Estimates, from a fitted model

For each compound: ML-estimated energy gap [eV]; ML-estimated highest zone-center phonon frequency [cm^-1]; ML-estimated enthalpy of formation from the elements [eV/atom]; ML-estimated Young modulus [GPa]; ML-estimated thermal conductivity [W/(m K)]
Ca19Zr3S25, 3.04 340 -2.3 89 2.71
CsHgSbTe3, 0.99 190 -0.45 22.4 0.323
Al3.97Ni0.03SiC4, 2.40 900 -0.26 280 13.5
TlNdS2, 2.06 240 -1.7 61 1.23
I-4 Zn0.935Cd0.165Cu1.95Sn0.96Se4, 1.00 230 -0.49 65 3.09
NaSiO4, 5.09 1100 -1.9 52 2.77
GaTi4S8, 0.38 420 -1.4 95 1.52
Eu5I7O5Sb2, 1.79 440 -2.1 39.3 1.14
Cs2Cd2Ag2MoO7, 2.70 800 -1.4 44.9 0.82
PdSO3 (palladium(II) sulfite), 2.60 1000 -1.0 31.1 6.6
ScTe4MgIn, 1.07 260 -0.9 38.0 0.99
CdGa4As4S, 1.43 340 -0.48 95 5.6
NaTe2O6, 2.56 830 -1.3 115 3.73
NaZn2B3O7, 3.65 1400 -2.4 78 3.12
LaInSn2Se7, 1.26 240 -0.9 45.7 0.54
ZnMoCO, 1.25 900 -0.74 196 12.1
Sm2CdO4, 3.85 580 -3.0 125 2.77
RbBaAsS3, 2.73 390 -1.4 29.3 0.74
SnSe0.9Ti0.1O4, 4.01 880 -1.5 67 2.46
Ag3As0.99Si0.01Se3, 1.85 270 -0.14 19.6 0.270
I-42m SrLi2GeSe4, 2.55 380 -1.3 45.1 1.57
Ce6Si4Se17, 2.03 420 -1.5 63 0.99
BaCdB4O8, 4.19 1500 -2.7 73 2.69
KSn3P5Ir2O20, 2.66 1200 -2.1 87 3.22
Al4HgSb4Te (#160), 1.36 340 -0.26 66 3.57
Pb0.1Ni0.9O, 3.24 530 -1.2 204 8.0
Ce2.04Tb0.96Ag0.81SnS7, 1.68 370 -1.7 76 0.84
Mg0.69Ba0.31Se, 3.28 290 -1.8 65 1.55
K2CdAs(SH)S3, 2.79 1000 -0.80 24.5 0.74
KMgP0.9As0.1, 1.77 330 -0.8 51 3.61
KMg2B3O7, 6.44 1400 -2.8 98 3.21
Eu4Ge3Se9Cl2, 1.96 280 -1.4 44.8 0.93